Task: estimate the ML-r²SCAN result for YMg14Si (space group P-6m2).
Answer: smallest principal value of unscreened ħω_p 3.6 eV

Q: What does ML-r²SCAN+U give for Ra2V3O8 (space group C2/m)?
A: The total magnetic moment per atom is 0.21 Bohr magnetons per atom.

Task: estimate the ML-r²SCAN result for LuHfCo (space group P4/nmm).
Answer: longitudinal sound velocity 3.5 km s⁻¹

Task: estimate the ML-r²SCAN result for ZnAg7Al2 (space group I4/mmm).
Answer: Debye temperature TD 215 K

Q: What does ML-r²SCAN give for a neutral vacancy on the Cu sublattice in SrPdCu (space group Pnma)?
A: The change in net magnetic moment per vacancy is 0.00 μB.

Task: estimate the ML-r²SCAN+rVV10 and r²SCAN result for MgCa8Sb6 (space group R-3).
Answer: Eb (hole polaron) 24 meV

Q: What does ML-r²SCAN shifted to the HSE06 gap + SOC give for CsYGa4AuS9 (space group P1)?
A: The limiting efficiency of a 0.5-micrometre-thick solar cell based on the direct absorption spectrum is 24 %.

Task: estimate the ML-r²SCAN with HSE06 band edges result for a N-for-O substitution in Yb3SbO3 (space group C2/m) (remark: further charges may be stable).
Answer: E_CBM - E(0/-) 1.0 eV

Q: What does ML-r²SCAN give for Sc2AsCo2 (space group Immm)?
A: The minimum plasma frequency is 1.4 eV.

Q: What does ML-r²SCAN give for Y2Rh2Si2B (space group C2/m)?
A: The elastic tensor component C11 is 233 GPa.

Task: estimate the ML-r²SCAN result for Y2Rh4P3 (space group I-4m2).
Answer: Debye temperature TD 395 K

Task: estimate the ML-r²SCAN result for Fe2NiPd5 (space group I4/mmm) (remark: probably metallic, and in good metals electrons carry most of the heat).
Answer: minimum lattice thermal conductivity 1.0 W/(m K)

Task: estimate the ML-r²SCAN+rVV10 result for an orthorhombic CaCl2(100)/trigonal Mg4Nb2O9(0001) junction.
Answer: shortest interatomic distance across the interface 2.4 Å

Q: What does ML-r²SCAN+rVV10 shifted to the HSE06 gap give for Al15Tl4B5Te32 (space group Cc)?
A: The E_onset (direct absorption, α = 10/μm) is 2.8 eV.

Q: What does ML-r²SCAN give for YRh2Bi2 (space group Pmmn)?
A: The L* is 75.

Q: What does ML-r²SCAN+rVV10 give for RbTlH2F4 (space group I422)?
A: The hole eff. mass (ab plane) is 1.4 m0.

Task: estimate the ML-r²SCAN shifted to the HSE06 gap result for Gd6SeS12 (space group R-3).
Answer: Abbe value 8

Q: What does ML-r²SCAN+rVV10 give for non-crystalline tungsten-germanium-antimony-tellurium (9 at.% W, 27 at.% Ge, 26 at.% Sb and 38 at.% Te) (remark: a learned potential made the glass)?
A: The average coordination number is 4.

Task: estimate the ML-r²SCAN result for Fe5As7 (space group Pmn21).
Answer: logarithmic derivative of the magnetic moment with respect to volume 3.0

Q: What does ML-r²SCAN give for Sr4Nb2Bi (space group C2/m)?
A: The Debye temperature TD is 175 K.

Q: What does ML-r²SCAN give for Ca2ZnTe3 (space group P-1)?
A: The predicted dE_g/d ln V is 2.7 eV.

Q: What does ML-r²SCAN give for YCrOTe2 (space group C2/m)?
A: The minimum plasma frequency is 0.9 eV.

Task: estimate the ML-r²SCAN+rVV10 result for amorphous Fe66C19H15 at 2.262 g/cm³ (remark: a learned potential made the glass; the potential biases the coordination).
Answer: average coordination number 9

Q: What does ML-r²SCAN+U give for Ca2Pb3O8 (space group R-3m) (temp. 300 K)?
A: The median free path of the heat carriers is 66 nm.